Surrogate-model predictions

wurtzite ZnO (P63mc), Re on Zn's site next to Zr on Zn's site by ML-estimated HSE06 hybrid DFT → binding energy (positive if they attract) (Re_Zn(+1) + Zr_Zn(+2) + e⁻ → Re_Zn–Zr_Zn(+2)) -0.33 eV
bromellite (BeO), C_Be-Li_Be associate by estimated HSE06 hybrid DFT → binding energy (positive if they attract) (C_Be(0) + Li_Be(-1) → C_Be–Li_Be(-1)) 0.46 eV